ML-r2SCAN+rVV10 predicts that AgMn2InSe4 in I-42m has a hole mass of 1.57 m_e. ML-r2SCAN+rVV10 predicts that K$_{3}$Se$_{2}$S in P$\bar{6}$2m, No. 189 has a hole mass of 1.97 m_e. ML-r2SCAN+rVV10 gives Ti$_{2}$RhNa$_{5}$Se$_{8}$ in C2/m, No. 12 a hole mass of 1.05 m_e. ML-r2SCAN+rVV10 gives Mg$_{7}$Rb$_{2}$Te$_{8}$ in P$\bar{4}$m2, No. 115 a hole mass of 1.03 m_e. ML-r2SCAN gives TaMg$_{2}$O$_{4}$ in Imm2, No. 44 a hole mass of 2.00 m_e. ML-r2SCAN+rVV10 gives Sn$_{2}$BeMgAs$_{4}$ in I$\bar{4}$, No. 82 a hole mass of 0.39 m_e. ML-r2SCAN+U gives Np3Mn3IrO14 in C2 a hole mass of 3.3 m_e. ML-r2SCAN predicts that NaZnAsC$_{4}$·2H$_{2}$O in P$\bar{1}$, No. 2 has a hole mass of 3.8 m_e. ML-r2SCAN+rVV10 gives AcLa$_{2}$K$_{3}$Se$_{6}$ in C2/m, No. 12 a hole mass of 1.48 m_e. ML-r2SCAN+U gives TiVO$_{5}$H in P$\bar{1}$, No. 2 a hole mass of 3.8 m_e. ML-r2SCAN gives KLa(CO3)2 in C2/c a hole mass of 3.9 m_e. ML-r2SCAN predicts that SrCa$_{3}$Sb$_{2}$O$_{9}$ in Fmmm, No. 69 has a hole mass of 2.26 m_e. ML-r2SCAN predicts that RuRb$_{3}$H$_{7}$ in Fmm2, No. 42 has a hole mass of 28.9 m_e. ML-r2SCAN gives Pd2Cu[B(OH)4]2(OH)4 in P-1, no. 2 a hole mass of 14.6 m_e. ML-r2SCAN+U predicts that Mn$_{2}$K$_{2}$Cl$_{3}$F$_{3}$ in R32, No. 155 has a hole mass of 11.7 m_e. ML-r2SCAN gives Lu$_{2}$Y$_{4}$Ge$_{3}$O$_{15}$ in P$\bar{3}$1m, No. 162 a hole mass of 3.06 m_e. ML-r2SCAN+U gives Ca4CoMn2O9 in P1 a hole mass of 12.0 m_e. ML-r2SCAN+rVV10 predicts that NpAg$_{2}$Br$_{6}$ in P$\bar{1}$, No. 2 has a hole mass of 3.5 m_e. ML-r2SCAN+rVV10 predicts that MnLiCsTe$_{2}$ in I$\bar{4}$m2, No. 119 has a hole mass of 1.15 m_e. ML-r2SCAN gives Al$_{3}$Sc$_{3}$Ge$_{3}$N$_{10}$ in P$\bar{1}$, No. 2 a hole mass of 1.65 m_e. ML-r2SCAN+U+rVV10 gives AuPb$_{3}$FeF$_{12}$ in P2$_{1}$/m, No. 11 a hole mass of 5.3 m_e. ML-HSE06 with spin-orbit coupling where it matters, averaged at 300 K, over all directions predicts that ZnMgLiPS in R3m, No. 160 (carriers: holes) has a mean hole mass in HSE06 of 0.58 mₑ. ML-r2SCAN+rVV10 predicts that Tl$_{3}$RbCs$_{2}$Br$_{6}$ in C2/m, No. 12 has a hole mass of 3.16 m_e. ML-r2SCAN gives Cs2HgO2 in I4/mmm a hole mass of 3.19 m_e. ML-r2SCAN+rVV10 gives Se$_{12}$H$_{32}$Te$_{2}$Si$_{4}$ in P$\bar{1}$, No. 2 a hole mass of 4.1 m_e. ML-r2SCAN+rVV10 predicts that Ag2HgSiSe2S2 in C2 has a hole mass of 1.04 m_e. ML-r2SCAN gives KNb5O13 in Pbcm a hole mass of 6.5 m_e. ML-r2SCAN gives NaLaTi2O6 in R3 a hole mass of 2.83 m_e. ML-r2SCAN+rVV10 gives KRbHfI4Br2 in P4/mbm a hole mass of 1.03 m_e. ML-r2SCAN+U predicts that GaYO$_{3}$ in Imma, No. 74 has a hole mass of 1.68 m_e. ML-r2SCAN gives Sr3CaY4O10 in P-3 a hole mass of 3.24 m_e. ML-r2SCAN predicts that disilicon dinitride oxide in Pbcn, No. 60 has a hole mass of 1.93 m_e.